Output of a DFT surrogate for possibly hypothetical materials (not first-principles results)

| crystal | space group | system | theory | remark | result |
|---|---|---|---|---|---|
| Al3V on an a-HfSiO4 substrate | - | - | ML-DFT-r2SCAN | a learned potential made the glass | work of separation W_sep without relaxation 1.04 J/m2 |
| GaS monolayer/PdTe2 | - | - | ML-r2SCAN+rVV10 with HSE06 band edges | this method failed a lab check | n-type Schottky barrier 1.12 eV |
| monoclinic Ga2CaI8 | C2/m, #12 | - | ML-r2SCAN+U+rVV10 | - | E_f -0.89 eV per atom |
| InxAl1−xAs (x = 0.1875)/AlxGa1−xAs (x = 0.4375) heterojunction grown on In0.125Al0.875As(001) | - | - | ML-HSE06 + spin-orbit coupling | this method failed a lab check | conduction-band edge of Al0.4375Ga0.5625As above that of In0.1875Al0.8125As 0.06 eV |
| CuZn(110) on TiSi(001) (FeB structure) | - | - | ML-r2SCAN+rVV10 | this method failed a lab check | ideal work of separation (W_sep) 2.68 J/m2 |
| monoclinic NbON | P21/c, #14 | fluorine dopant on an oxygen site | ML-DD-RSH-CAM | further charges may be stable | (+/0) donor level above the valence band 2.81 eV |
| triclinic Si15As16P2S15 | P1, #1 | vacancy on the phosphorus sublattice | ML-r2SCAN with HSE06 band edges | further charges may be stable | acceptor ionization energy (0/-) 0.89 eV |
| GaP1−xSbx (x = 0.3125)/InxGa1−xSb (x = 0.0625) heterojunction grown on GaAs(001) | - | - | ML-HSE06 + spin-orbit coupling | this method failed a lab check | valence-band edge of GaP0.6875Sb0.3125 above that of In0.0625Ga0.9375Sb -0.95 eV |